# Approximate values from a learned model for known or invented materials (not first-principles results)

## TaMnRh4 (F-43m)
ML-DFT-r2SCAN results
enthalpy of formation: -0.36 eV/atom

## orthorhombic BeSiN2 (Pna2_1), Li(Be) center, in the growth environment that most promotes this defect
ML-r2SCAN with HSE06 band edges results
remark: further charges may be stable
energy of defect formation with the Fermi level at the gap centre: 0.59 eV

## LaPt12B6 (Cmc21), (100) surface
ML-DFT-r2SCAN results
work function Φ: 4.68 eV

## monoclinic Y3CuSb2Se3 (C2/m)
ML-r2SCAN+rVV10 results
predicted energy band gap: 0.00 eV

## trigonal bismuth indium tungsten oxide (BiInWO6) (P-31c)
ML-DFT-r2SCAN results
bulk modulus K: 139 GPa

## largely disordered Tl/amorphous HfSiO4
ML-DFT-r2SCAN results
remark: a learned potential made the glass; this method failed a lab check
effective work function of the metal on the dielectric: 4.01 eV

## orthorhombic Hf-Ni-Ga compound Hf2NiGa (C222)
ML-DFT-r2SCAN results
enthalpy of formation: -0.48 eV/atom

## monoclinic lanthanum manganese zirconium sulfide (La2MnZrS6) (P2_1/c)
ML-GW (G0W0@HSE06) results
predicted energy band gap: 2.55 eV

## KCoMgH6 (P312)
ML-DFT-r2SCAN results
predicted energy band gap: 2.52 eV

## orthorhombic KSr4CaFeO7 (Imm2), (010) surface plane
ML-r2SCAN+rVV10 results
ionisation energy: 3.08 eV

## cubic AsPC3N3 (Fm-3m)
ML-DFT-r2SCAN results
bulk modulus K: 116 GPa

## Bi3GaO6 (R3m)
ML-r2SCAN+rVV10 results
me*: 0.59 m_0

## film of NbB on AlN (0001)
ML-DFT-r2SCAN results
energy per unit interface area: 3.06 J/m2

## monoclinic cobalt chromium chloride (CoCr3Cl12) (C2/m)
ML-r2SCAN+U+rVV10 results
enthalpy of formation: -1.23 eV/atom

## Sc2O2S (0001) [P6_3/mmc] contacted by Pt (111) [Fm-3m]
ML-r2SCAN+rVV10 with HSE06 band edges results
remark: this method failed a lab check
n-type Schottky barrier height: 1.85 eV

## amorphous La76Si17Hf7 oxide
ML-DFT-r2SCAN results
remark: a learned potential made the glass
εs: 22.1

## tetragonal Ti-Fe compound Ti3Fe5 (P4/mmm)
ML-DFT-r2SCAN results
plasma frequency: 4.16 eV

## triclinic CsSr2As4F25 (P-1)
ML-r2SCAN+rVV10 results
me*: 1.02 m_0

## orthorhombic zinc manganese oxide (ZnMn2O3) (Imm2), neutral V(O) center, in the oxygen-rich limit
ML-DFT-r2SCAN results
energy of formation: 4.34 eV

## rhombohedral chromium rhodium oxide (CrRh3O6) (R-3m)
ML-DFT-HSE06 results
predicted energy band gap: 2.68 eV

## film of CaAl2 on AlGaN2 (000-1)
ML-DFT-r2SCAN results
energy per unit interface area: 0.34 J/m2

## β-In0.5Ga1.5O3/β-Al0.75Ga1.25O3 on β-AlGaO3(010)
an ML model of a dielectric-dependent hybrid with spin–orbit coupling results
remark: this method failed a lab check
VBO (first layer − the second layer): 0.10 eV

## NbPdSi (Pnma)
ML-r2SCAN, quasi-harmonic to first order results
average linear CTE at 300 K (r2SCAN): 7.9 ppm/°C

## La2O3 (0001) [P-3m1]/TiTe2 (0001) [P-3m1]
ML-r2SCAN+rVV10 results
remark: this method failed a lab check
work per unit area to separate the interface into two free surfaces: 0.38 J/m2